Estimates, from a fitted model

Columns: ML-estimated atomic volume [Å³ per atom]; ML-estimated characteristic Debye temperature [kelvin]; ML-estimated formation enthalpy [eV/atom]
AlAu5 is 16.5 151 -0.16
CsHoO2 is 18.4 301 -3.00
Zn2SiCl2O3 is 17.2 309 -2.17
CrCu3O6 is 12.1 357 -1.13
YbGe4 is 20 285 -0.35
KGa2CuAg2H11 is 12.3 258 0.04
WTe4O4F6 is 17.3 198 -1.73
CoY0.2Bi1.8SO7 is 13.6 297 -1.55
HgGaC4N4 is 21 144 0.34
Cs4GeTe4 is 46 110 -1.00
H6MoTe2C3O3F3 is 13.4 209 -0.85
Ti0.33Al1.67 is 16.3 561 -0.28
YTaGe is 21 281 -0.68
Ga3Sn is 21 215 -0.04
Cu1.57Fe1.43SnSe4 is 23 226 -0.36
CaVLiO4 (Pnma) is 12.8 489 -2.82